ML-r²SCAN+rVV10 predicts that N₂₀H₁₈S₂ (space group Cmc2₁, no. 36) has a hole eff. mass of 12.2 m_e.

ML-r²SCAN+U gives potassium copper oxide (K₂Cu₃O₄) (space group P1, no. 1) a hole eff. mass of 3.8 m_e.

ML-r2SCAN meta-GGA predicts that lithium copper aluminum telluride (LiCuAl₂Te₄) (space group P2₁/c, no. 14) has a hole eff. mass of 1.02 m_e.

ML-r²SCAN+U gives cobalt manganese oxide (Co₂Mn₄O₁₁) (space group C2/c, no. 15) a hole eff. mass of 7.1 m_e.

ML-r²SCAN+rVV10 gives sodium calcium chloride (NaCa₂Cl₅) (space group Cmcm, no. 63) a hole eff. mass of 3.12 m_e.

ML-r²SCAN+rVV10 gives K2SbTeI3Cl4 (space group P3m1) a hole eff. mass of 1.17 m_e.

ML-r2SCAN meta-GGA gives barium gadolinium zinc oxide (BaGd₂ZnO₅) (space group Pnma, no. 62) a hole eff. mass of 1.33 m_e.

ML-r²SCAN+rVV10 predicts that S₁₀H₈N₂O₇P₂Sn₃ (space group P1̄, no. 2) has a hole eff. mass of 5.6 m_e.

ML-r²SCAN+rVV10 predicts that LiGe2Br5 (space group C2/m) has a hole eff. mass of 1.19 m_e.

ML-r²SCAN+U+rVV10 gives ordered Hg₀.₅Cd₀.₅I₂ (space group Pmmm, no. 47) a hole eff. mass of 1.06 m_e.

ML-r2SCAN meta-GGA predicts that Tl2B2Se3O10 (space group Pnma) has a hole eff. mass of 4.5 m_e.

ML-r2SCAN meta-GGA gives Ba2AcZr3AsO8 (space group Pmma) a hole eff. mass of 0.76 m_e.